Estimates, from a fitted model

Table. ML-estimated lattice constant a [Angstrom].
rhombohedral MnTaN$_{2}$ (R$\bar{3}$m) = 3.119
rhombohedral Ca$_{0.05}$Nd$_{4.95}$Fe$_{2}$B$_{6}$ (R$\bar{3}$m) = 5.761
cubic Er$_{4}$LiI (F$\bar{4}$3m) = 9.72
NbC4Ir3 (P63/m) = 4.508
cubic Ir$_{0.8}$V$_{0.2}$ (Fm$\bar{3}$m) = 5.022
tetragonal Cu$_{2.1}$Zn$_{1.04}$Ge$_{0.53}$Si$_{0.387}$Sn$_{0.043}$Se$_{4}$ (I$\bar{4}$) = 5.652
hexagonal In$_{0.97}$Mn$_{0.03}$B$_{2}$ (P6/mmm) = 3.510
As3 K1 O12 Zn4 (R3, #146) = 10.52